However they are worded, all statements below give machine-learned estimates of the named method's results, not calculations or measurements. Some random noise has been added.

Q: What is the ML-r2SCAN dopant segregation energy (best interface site relative to the semiconductor interior, negative if the interface is preferred) for interstitial Cr at an interface site in the ZrSi/Ge(001) stack (remark: an idealized interface)? A: about -2.40 eV.
Modelling a complex of Hf at an interstitial site and substitutional Sc on the Hf site at nearest-neighbour separation in monoclinic HfO2 with ML-HSE06, one finds that the binding energy (energy released when two neutral defects form a neutral pair) is 5.7 eV.
With exchange and correlation described by ML-HSE06, the neutral-state binding energy for an extra Li atom between lattice sites and one C atom in place of a host Si atom in adjacent positions in the SiGe (F-43m) lattice is 0.7 eV.
Question: For a layer of Au(001) on a substrate of rock salt-type VN(110) with 5.6e14 atoms/cm² of O sandwiched between them (remark: not checked against measurements), what is the relaxed adhesion energy (work per area to split the interface, minimized over which surface keeps the impurity) in ML-r2SCAN? Answer: 0.4 J/m².
The ML-HSE06 data give the pair dissociation energy (energy needed to split the neutral pair into isolated neutral defects) for an interstitial Zn atom and the N interstitial side by side in SiGe, ordered as zinc blende (the real alloy is random) as 1.6 eV.
If ML-HSE06 is used for Al at a site normally held by B adjacent to Co on the B sublattice in BAs (F-43m) (remark: all defects neutral), the resulting defect-defect binding energy is 0.7 eV.
With exchange and correlation described by ML-r2SCAN, the interfacial segregation energy for an interface between Ti5Ge3 (Mn5Si3 type) and Ge(001) containing one Zn atom in place of a host Ge atom (remark: an idealized interface) is -1.0 eV.
At the ML-r2SCAN+rVV10 level, the relaxed separation energy per unit area for the Al(111)/tetragonal zirconia-type HfO2(001) interface with an amount of O equivalent to 0.44 ML (remark: this method failed a lab check: a work of adhesion's change between two substrates) is 1.5 J/m².
We consider the first-neighbour pair formed by the Li interstitial and Ag substituting for Ga in zinc-blende GaAs, for which the ML-HSE06 neutral-pair binding energy is about 1.2 eV.
Note on the first-neighbour pair formed by the O_i defect and Sc at a site normally held by Zn in zinc-blende ZnS: binding energy (separated minus paired, all defects neutral) with ML-HSE06 is 3.8 eV.
The short answer is that the ML-r2SCAN dopant segregation energy (best interface site relative to the semiconductor interior, negative if the interface is preferred) for Lu on Si(110) with the In_Si substitutional defect at the interface (remark: an idealized interface) is about -1.2 eV.
[ML-r2SCAN] The interfacial work of separation for Nb(110) bonded to wurtzite-type GaN(10-10) with 5.3e14 H atoms per square centimetre in between (remark: not checked against measurements) is 2.01 J/m².
Here the pairwise binding energy for a defect pair in SiGe, ordered as zinc blende (the real alloy is random) with Fe occupying one Si site next to Sb occupying one Si site (remark: all defects neutral) is given by ML-HSE06 as 1.63 eV.
Question: For a substitutional Bi atom at the junction of NbPt2 and Si(111) (remark: an idealized interface), what is the interface segregation energy (referenced to the dopant inside the semiconductor, negative if the best interface site attracts it) in ML-r2SCAN? Answer: -1.05 eV.
Question: For a single Au atom replacing Ti and the La-on-Ti substitution in adjacent positions in the rutile TiO2 lattice, what is the binding energy (separated minus paired, all defects neutral) in ML-HSE06? Answer: about 0.38 eV.
The short answer is that the ML-HSE06 interstitial-to-cluster binding energy for a single Cr interstitial attached to a single InV defect in silicon (remark: all defects neutral) is 2.19 eV.
Applied to a film of Mo(110) on rock salt-type KCl(001) with a sheet density of 7.7e14 B atoms per cm² at the interface (remark: this method failed a lab check: a work of adhesion's change between two substrates), ML-r2SCAN+rVV10 gives the interfacial work of separation (both surfaces relaxed, impurity retained by the one that binds it more strongly) as 0.4 J/m2.
The value we adopt for the ML-r2SCAN interfacial work of separation of a layer of K(110) on a substrate of Ti-ended 211 MAX-type Ti2AlN(0001) with 0.83 ML of N sandwiched between them (remark: not checked against measurements) is 0.89 J/m².
